# Estimates from a network trained on simulations for materials that may not exist (not simulated directly)

When amorphous SiO2/HfO2 with an oxide layer of 75% Gd and 25% Ca is calculated with ML-r2SCAN meta-GGA (remark: a learned potential made the glass; this method failed a lab check; the HfO2 is largely crystalline), the Vth change is -0.592 V.
When In0.0625Al0.9375As/In0.375Al0.5Ga0.125P on GaAs(001) is calculated with ML-HSE06 with spin–orbit coupling (remark: this method failed a lab check), the valence band offset Ev(In0.0625Al0.9375As) − Ev(In0.375Al0.5Ga0.125P) is 0.26 eV.
When LiLa2Ag3Te8 (P4mm) is calculated with ML-r²SCAN+rVV10, the elastic shear modulus is 20.7 GPa.
We ran ML-r²SCAN+rVV10 on ThO2 (111) deposited on AlNbO4 (001) (remark: this method failed a lab check) and found that its work of separation is 1.46 J/m^2.